Machine-learning estimates (not first-principles results).

ML-DFT (r2SCAN) predicts that alpha-zirconium sulfate has a r2SCAN electronic dielectric constant of 3.15.

ML-r2SCAN and r2SCAN+rVV10 gives SrAgBiSe3 (P2_1/m, #11) an electronic dielectric constant of 8.9.

ML-r2SCAN and r2SCAN+rVV10 gives SrAg2SnSeS3 (P1) an electronic dielectric constant of 6.63.

ML-DFT (r2SCAN) gives CsGaHP3O10 (P2/c, #13) an electronic dielectric constant of 2.49.

ML-r2SCAN and r2SCAN+rVV10 gives RbNdZnTe3 (Cc, #9) an electronic dielectric constant of 6.33.

ML-r2SCAN and r2SCAN+rVV10 predicts that K4OCl2 (I4/mmm, #139) has an electronic dielectric constant of 2.39.

ML-hybrid DFT (HSE06) gives Ag2AlF5 (Immm) an electronic dielectric constant of 2.48.

ML-DFT (r2SCAN) predicts that BaBe2O3 (Immm, #71) has a r2SCAN electronic dielectric constant of 3.48.

ML-DFT (r2SCAN) predicts that TiTe2O8 (Cm) has an electronic dielectric constant of 4.45.

ML-r2SCANh predicts that AcAgO2 (R-3m, #166) has an electronic dielectric constant of 3.88.

ML-hybrid DFT (HSE06) predicts that BaSnPd3O14 (P4, #75) has an electronic dielectric constant of 5.68.

ML-DFT (r2SCAN) gives CaMn2O4 (Fddd, #70) a r2SCAN electronic dielectric constant of 4.64.

ML-hybrid DFT (HSE06) gives SrFe3(As2O7)2 (P21/c) an electronic dielectric constant of 3.21.

ML-DFT (r2SCAN) gives Na2PdO2 (Immm, #71) an electronic dielectric constant of 4.31.

ML-HSE06, on the structure from r2SCAN+U gives Bi25AlO39 (P1) an electronic dielectric constant of 5.25.

ML-hybrid DFT (HSE06) predicts that SrAuSnF7 (Pc) has an electronic dielectric constant of 2.43.

ML-DFT (r2SCAN) predicts that PdTeO3 (Pnma, #62) has a r2SCAN electronic dielectric constant of 6.66.

ML-hybrid DFT (HSE06) predicts that La3O3(PO4) (C2/m, #12) has an electronic dielectric constant of 3.35.

ML-hybrid DFT (HSE06) gives YCu3S3 (P-31m, #162) an electronic dielectric constant of 7.47.

ML-DFT (r2SCAN) predicts that NiTe2O5 (Pnma, #62) has a r2SCAN electronic dielectric constant of 4.54.

ML-r2SCAN and r2SCAN+rVV10 gives SbCl3 (antimony trichloride) (Pnma, #62) an electronic dielectric constant of 3.73.

ML-DFT (r2SCAN) predicts that TiOI2 (Cmc21) has an electronic dielectric constant of 6.43.

ML-DFT (r2SCAN) predicts that ScVO2Br2 (Pmm2, #25) has a r2SCAN electronic dielectric constant of 4.39.

ML-hybrid DFT (HSE06) gives Sr3Sn2Te3S2 (R3m, #160) an electronic dielectric constant of 9.7.